Predictions of a model fitted to DFT for materials that may not exist (not calculations):

With ML-r²SCAN+SOC, we obtain for Rb₂MgCdP₂ [#72] a conduction band spin-splitting energy of 0.0 meV.
Calculations on Co₈Ti [#148] with ML-r2SCAN yield a V/N of 11.4 Å³/atom.
Calculations on Zr2GaSn4IrSe12 [P-62m] with ML-r²SCAN+rVV10 yield a lightness (L*) of 67.4.
Calculations on KRbBeF₄ [#11] with ML-r²SCAN+SOC yield a conduction band spin-splitting energy of 0.0 meV.
With ML-r2SCAN, we obtain for Ga3Mn2Ag [P4/mmm] a paramagnetic Curie temperature θ_p of 208 K.
Calculations on Sb4S4I3F [Amm2] with ML-r²SCAN shifted to the HSE06 gap+SOC yield an estimated absorption threshold measured from the band-gap energy of 0.202 eV.
Calculations on SrCaTaN₃ [#63] with ML-r2SCAN yield a m_h* (∥ c) of 0.91 mₑ.
Calculations on Sc₂MgTiB [#123] with ML-r2SCAN yield a lightness (L*) of 75.8.
With ML-r²SCAN+U shifted to the HSE06 gap, we obtain for ZnCrTi(PO₄)₃ [#149] a double refraction for 589 nm light of 0.035.
Calculations on Co₂(AsO₄)(OH) [#58] with ML-r²SCAN+U yield a m_h* (∥ c) of 7.0 mₑ.
Calculations on a film of hexagonal CoSn(0001) on monoclinic Ta₂O₅(100) with ML-r²SCAN+rVV10 yield a dipole potential step across the interface of -0.32 eV.
With ML-r2SCAN, we obtain for Sr3CaMnO5 [P-1] (at 300 K) a median velocity of the phonons responsible for heat conduction of 3.29 km s⁻¹.
With ML-r2SCAN, we obtain for LaRuGe [#139] a volumetric mass density of 7.84 g/cm^3.
With ML-r2SCAN, we obtain for Ca₈Cu₂In [#12] a highest spin moment in any atom-centred sphere of 0.12 Bohr magnetons.
With ML-r²SCAN+rVV10, we obtain for Fd-3m LaRu2(110) on F-43m InP(111)B a dipole potential step across the interface of -1.32 eV.
With ML-r²SCAN+SOC, we obtain for K3Na3As2 [R-3m] a band gap E_g including spin-orbit coupling (r2SCAN) of 0.72 eV.